ML estimates for materials that may not exist (not first-principles results):

- P-62m SrP(10-10) on Pbcn V2C(110): ML-r2SCAN+rVV10 (remark: this method failed a lab check) interface separation energy 2.96 J m-2